Estimates from a network trained on simulations for real and hypothetical materials

an ML model of a learned potential run on a-As–Sb–Se (17 at.% As, 10 at.% Sb and 73 at.% Se) finished: density = 4.50 g/cm³
ML-r2SCAN+rVV10 run on amorphous La85Si15 oxide (remark: a learned potential made the glass) finished: density = 5.88 g/cm³
ML-r2SCAN+rVV10 run on Mg(0001)–1L GaTe interface finished: unrelaxed work of separation = 0.23 J/m²
an ML model of a learned potential run on a-Al-Si-Y-O-N (cation ratio Al:Si:Y = 42:42:16, N/(N+O) = 0.11) finished: density = 3.11 g/cm³
ML-DFT (r2SCAN) run on Na4U3ZrN8 (space group No. 166) finished: estimated band gap = 0.47 eV
ML-DD-RSH-CAM run on CuMg2InTe4 (space group I-42m), Cu on Mg's site (remark: further charges may be stable) finished: transition level above valence band (+1/0) = 0.41 eV
ML-r2SCAN with HSE06's shift run on a-Zr0.59Sr0.41Ox (remark: a learned potential made the glass; this method failed a lab check) finished: estimated Tauc gap = 5.25 eV
ML-r2SCAN+rVV10 run on W2MnSe7 (space group No. 12), V_Mn^×, Mn-rich chemical potentials finished: formation energy = 3.14 eV
an ML model of the study of adsorption in HSE06 (starting from r2SCAN+U's structures) run on MgO (space group P63mc), (10-10) surface finished: adsorption energy of CO by HSE06 = -0.59 eV
ML-r2SCAN+rVV10 run on Ga(010) on a LaScO3(010) (orthorhombic perovskite structure) substrate (remark: this method failed a lab check) finished: work of separation = 1.34 J/m²
ML-r2SCAN+rVV10 run on PtSe (space group No. 194) finished: shear modulus = 26.6 GPa
ML-DFT (r2SCAN) run on TlHCO2 (space group Pnna) (remark: without LO-TO splitting) finished: highest zone-center phonon = 2855 cm-1